Estimated by a model fitted to DFT

fluorite CaF2, +3 state of the interstitial Sb atom by ML-predicted r2SCAN => migration barrier 2.1 eV